ML-r2SCAN meta-GGA gives the MgSc$_{3}$GeN$_{5}$ (1$\bar{1}$1) surface (P1, #1) an E$_{surf}$ of 1.46 J/m^2.
ML-r2SCAN+rVV10 with HSE06 band edges gives the Ho$_{2}$O$_{3}$(110) (Ia$\bar{3}$)/HfZrO$_{4}$(001) (P$\bar{1}$) [baddeleyite (001)] interface (remark: 4f levels left out) a hole barrier from the film into the substrate of 0.17 eV.
ML-r2SCAN+rVV10 predicts that CsRbLiI$_{3}$ (Cmcm, #63) has an E$_{form}$ of -1.63 eV/atom.
ML-r2SCAN meta-GGA predicts that FGa (P6/mmm, #191) has a predicted bandgap of 0.00 eV.
ML-r2SCAN meta-GGA gives the Zr$_{7}$B$_{3}$ (110) surface (Cmcm, #63) an E$_{surf}$ of 2.00 J/m^2.
ML-r2SCAN on a learned potential's paths predicts that O migration by the interstitial mechanism in Sr2Cr5O9 (P4/mmm) (path: the easiest) has a migration barrier of 0.88 eV.
ML-r2SCAN, quasi-harmonic to first order predicts that La$_{3}$TeBi$_{4}$ (Immm, #71) has a direction-averaged linear expansion coefficient α$_{L}$(300 K) computed with the r2SCAN functional of 13.1 ppm/K.
ML-r2SCAN+rVV10 gives the interface between Ir(111) and δ-MoN-type MoN(10$\bar{1}$0) (remark: this method failed a lab check) a work of separation (WoS) of 3.26 J/m^2.